Estimated by a model fitted to DFT

- SrSn (111) deposited on HgCdTe2 (001) [zincblende (100)]: estimated r2SCAN+rVV10 (remark: this method failed a lab check: work of separation) work of separation 0.74 J/m²